{"formula": "Ni2GaAl", "sg": "Fm-3m", "case": "(110) surface", "xc": "an ML model of the study of adsorption in HSE06+D4 (starting from r2SCAN's structures)", "H adsorption energy (HSE06+D4) [eV]": -0.50}
{"formula": "amorphous Mg38.7Sc9.1O52.3", "xc": "ML-HSE06", "remark": "a learned potential made the glass", "estimated E_gap (incl. tail states) [eV]": 4.53}
{"formula": "trigonal calcium iron silicide (Ca3Fe5Si)", "sg": "P-3m1, No. 164", "case": "(10-15)-oriented surface", "xc": "ML-r²SCAN", "E_vac − EF [eV]": 2.90}
{"formula": "monoclinic Ge3NiO4", "sg": "Pm, No. 6", "xc": "ML-r²SCAN", "bulk elastic modulus [GPa]": 50.8}
{"formula": "Fe2Gd", "sg": "I4/mcm", "case": "(211) surface", "xc": "ML-PBEsol", "E_vac − EF [eV]": 3.41}
{"formula": "amorphous Hf17.3W7.4Ca5.6Na4.9O64.8", "xc": "ML-r2SCAN+rVV10", "remark": "a learned potential made the glass", "E-modulus [GPa]": 83}
{"formula": "tetragonal potassium actinium gold oxide (KAcAu4O8)", "sg": "I-4m2, No. 119", "xc": "ML-HSE06", "estimated band gap [eV]": 3.03}
{"formula": "orthorhombic ScAlN2(100) [wurtzite (11-20)] covered by fcc copper(111)", "xc": "ML-r2SCAN+rVV10 with HSE06 band edges", "remark": "this method failed a lab check", "Schottky barrier to the conduction band [eV]": 2.17}
{"formula": "orthorhombic aluminum molybdate", "sg": "Pbcn, No. 60", "case": "Ni-on-Al substitution", "xc": "ML-r2SCAN with HSE06 band edges", "remark": "further charges may be stable", "(+/0) charge transition level above the VBM [eV]": 1.20}
{"formula": "orthorhombic copper antimony diselenide", "sg": "Pnma, No. 62", "xc": "ML-r²SCAN", "static dielectric constant κ": 33.1}
{"formula": "cubic barium neodymium oxide (BaNd2O4)", "sg": "Fd-3m, No. 227", "xc": "ML-r²SCAN", "electronic dielectric constant": 3.76}
{"formula": "film of rhombohedral PdCoO2(01-12) on trigonal lanthanum oxide (0001)", "xc": "ML-r2SCAN+rVV10", "remark": "this method failed a lab check", "W_sep [J/m^2]": 1.33}
{"formula": "amorphous Ti–Mg–O–N (32.7 at.% Ti, 6.2 at.% Mg, 39.7 at.% O and 21.4 at.% N)", "xc": "ML-r2SCAN with HSE06's shift", "remark": "a learned potential made the glass; this method failed a lab check", "estimated Tauc gap [eV]": 3.14}
{"formula": "SrBaPd3O8", "sg": "R-3m", "xc": "ML-r2SCAN+U", "bulk elastic modulus [GPa]": 90}
{"formula": "triclinic Ca-Pd-Pt-Au compound Ca8PdPtAu2", "sg": "P-1, No. 2", "xc": "ML-r²SCAN", "bulk elastic modulus [GPa]": 34.5}
{"formula": "Hf2PI2", "sg": "P-3m1", "xc": "ML-r2SCAN+D4", "G [GPa]": 22.1}
{"formula": "tetragonal Mg-Ta-Ti-Zn compound MgTaTi2Zn4", "sg": "I4/mmm, No. 139", "case": "(110)-oriented surface", "xc": "ML-RPBE", "RPBE-calculated carbon adsorption energy ΔE_C* [eV]": 1.01}
{"formula": "trigonal V2OF2", "sg": "P-3m1, No. 164", "case": "(10-14)-oriented surface", "xc": "ML-r2SCAN+rVV10", "specific surface energy [J/m^2]": 0.98}
{"formula": "CuBiP2Se6 bilayer (space group No. 148)", "xc": "ML-r2SCAN+rVV10", "remark": "this method failed a lab check", "work of separation W_sep [J/m^2]": 0.271}
{"formula": "cubic nickel platinum antimonide (Ni6PtSb)", "sg": "Pm-3, No. 200", "case": "(221)-oriented surface", "xc": "ML-r²SCAN", "E_vac − EF [eV]": 4.59}
{"formula": "largely disordered BeW on amorphous ZrO2", "xc": "ML-r²SCAN", "remark": "a learned potential made the glass", "unrelaxed work of separation [J/m^2]": 3.45}
{"formula": "trigonal BaMg3AlNO8", "sg": "P-3m1, No. 164", "case": "temperature: 300", "xc": "ML-r²SCAN", "average lattice thermal conductivity κL at 300 K without isotope scattering (Boltzmann transport equation, r2SCAN) [W/(m·K)]": 6.1}
{"formula": "tetragonal Zn2In4SnTe4S4", "sg": "I-4, No. 82", "xc": "ML-r2SCAN+rVV10", "remark": "without LO-TO splitting", "highest Γ-point phonon frequency [cm⁻¹]": 278}
{"formula": "monoclinic Ti3Ag12As3W13Au12", "sg": "C2/m, No. 12", "xc": "ML-r²SCAN", "Drude plasma frequency [eV]": 3.33}
{"formula": "trigonal Mg-Ag-Os-Pt compound Mg24Ag3OsPt8", "sg": "P-3m1, No. 164", "xc": "ML-r²SCAN", "Drude plasma frequency [eV]": 4.31}
{"formula": "KNb0.75Ta0.25O3/lead metastannate interface (substrate: YLuO3(001))", "xc": "an ML model of a dielectric-dependent hybrid with spin–orbit coupling", "remark": "this method failed a lab check", "conduction band offset of the second layer with respect to the first layer [eV]": 0.50}
{"formula": "cubic barium calcium platinum oxide (Ba2CaPtO6)", "sg": "Fm-3m, No. 225", "case": "neutral missing O atom, oxygen-rich environment", "xc": "ML-PBEsol", "defect formation enthalpy ΔHf [eV]": 1.42}
{"formula": "SrCl2O4 homobilayer", "xc": "ML-r2SCAN+rVV10", "remark": "this method failed a lab check", "work of separation W_sep [J/m^2]": 0.317}
{"formula": "film of Lu3Ni on hafnium oxide", "xc": "ML-r²SCAN", "remark": "a learned potential made the glass; this method failed a lab check", "Φm,eff [eV]": 3.30}
{"formula": "FeNbN", "sg": "P4/nmm", "case": "(110) surface", "xc": "ML-r²SCAN", "specific surface energy [J/m^2]": 1.79}
{"formula": "trigonal Sc-Ni-Au-Zn compound ScNiAu2Zn2", "sg": "P-3m1, No. 164", "case": "(11-21)-oriented surface", "xc": "ML-r²SCAN", "E_vac − EF [eV]": 4.14}
{"formula": "Mg2Al2Te5 homobilayer", "xc": "ML-r2SCAN+rVV10", "remark": "this method failed a lab check", "work of separation W_sep [J/m^2]": 0.227}